Machine-learning estimates, not calculations

surrogate HSE06 gives the nearest-neighbour pair of the K_Hf substitutional defect and the La-on-Hf substitution in monoclinic HfO2 (P21/c) (remark: shallow levels aren't counted) an energy of the 0/-1 transition above the valence band top of 1.14 eV.

ML-predicted HSE06 predicts that the Ag_Si-As_Si pair in 4H-SiC (P63mc) has a fixed-charge binding energy (q = +1) of 0.12 eV.